{"formula": "amorphous As17S83", "xc": "ML-r²SCAN+rVV10", "remark": "a learned potential made the glass", "ρ [g/cc]": 2.42}
{"formula": "amorphous C31Sb14Ag36Te19", "xc": "ML-r²SCAN+rVV10", "remark": "a learned potential made the glass", "ρ [g/cc]": 6.93}
{"formula": "non-crystalline (SiO2)0.621(Y2O3)0.242(CaO)0.137", "xc": "ML-r²SCAN+rVV10", "remark": "a learned potential made the glass", "ρ [g/cc]": 3.68}
{"formula": "non-crystalline La7Ge21S72 (at.%)", "xc": "ML-r²SCAN+rVV10", "remark": "a learned potential made the glass", "ρ [g/cc]": 2.89}
{"formula": "non-crystalline (Ta2O5)0.471(MgO)0.471(SiO2)0.059", "xc": "ML-r²SCAN+rVV10", "remark": "a learned potential made the glass", "ρ [g/cc]": 6.73}
{"formula": "non-crystalline (SiO2)0.618(La2O3)0.212(ZrO2)0.17", "xc": "ML-r²SCAN+rVV10", "remark": "a learned potential made the glass", "ρ [g/cc]": 4.38}
{"formula": "amorphous Zr57Au28La15", "xc": "ML-r2SCAN", "remark": "a learned potential made the glass", "ρ [g/cc]": 9.10}
{"formula": "non-crystalline TeO2–ZrO2 (64 mol% TeO2, 36 mol% ZrO2)", "xc": "ML-r²SCAN+rVV10", "remark": "a learned potential made the glass", "ρ [g/cc]": 5.28}
{"formula": "non-crystalline (ZrO2)0.51(TiO2)0.46(BaO)0.03", "xc": "ML-r²SCAN+rVV10", "remark": "a learned potential made the glass", "ρ [g/cc]": 4.82}
{"formula": "non-crystalline As24Te34Se42 (at.%)", "xc": "ML-r²SCAN+rVV10", "remark": "a learned potential made the glass", "ρ [g/cc]": 4.95}
{"formula": "amorphous Ni81B9Hf10", "xc": "ML-r2SCAN", "remark": "a learned potential made the glass", "ρ [g/cc]": 9.96}
{"formula": "non-crystalline W19Cu6Si75 (at.%)", "xc": "ML-r2SCAN", "remark": "a learned potential made the glass", "ρ [g/cc]": 6.56}